{"formula": "Ba2MgSi2O7", "sg": "P-421m", "case": "N on O's site, in the growth that favours it most", "xc": "ML-r²SCAN with HSE06 band edges", "remark": "further charges may be stable", "ΔEf(q = +1) with the Fermi energy at the VBM [eV]": 1.2}
{"formula": "cotunnite-type CaF2", "case": "S_{F}, at the defect's most favorable μ limit", "xc": "ML-r²SCAN with HSE06 band edges", "remark": "further charges may be stable", "ΔEf(q = +1) with the Fermi energy at the VBM [eV]": -0.4}
{"formula": "CuAlSeS", "sg": "I212121", "case": "H on Se's site, in the growth that favours it most", "xc": "ML-r²SCAN with HSE06 band edges", "remark": "further charges may be stable", "ΔEf(q = +1) with the Fermi energy at the VBM [eV]": 1.3}
{"formula": "AgZn3InS5", "sg": "P1", "case": "Sn on In's site, in the growth that favours it most", "xc": "ML-r²SCAN with HSE06 band edges", "remark": "further charges may be stable", "ΔEf(q = +1) with the Fermi energy at the VBM [eV]": -0.9}
{"formula": "Sr2GeO4", "sg": "P21/c", "case": "V on Ge's site, in the growth that favours it most", "xc": "ML-r²SCAN with HSE06 band edges", "remark": "further charges may be stable", "ΔEf(q = +1) with the Fermi energy at the VBM [eV]": -3.6}
{"formula": "SbTaO4", "sg": "No. 13", "case": "Ta_{i}, at the defect's most favorable μ limit", "xc": "ML-r²SCAN with HSE06 band edges", "remark": "further charges may be stable", "ΔEf(q = +1) with the Fermi energy at the VBM [eV]": 4.3}
{"formula": "Ta2Sn4O9", "sg": "No. 14", "case": "H_{i}, at the defect's most favorable μ limit", "xc": "ML-r²SCAN with HSE06 band edges", "remark": "further charges may be stable", "ΔEf(q = +1) with the Fermi energy at the VBM [eV]": -0.6}
{"formula": "TiSn2O4", "sg": "P42/mbc", "case": "Hg on Sn's site, in the growth that favours it most", "xc": "ML-r²SCAN with HSE06 band edges", "remark": "further charges may be stable", "ΔEf(q = +1) with the Fermi energy at the VBM [eV]": 0.7}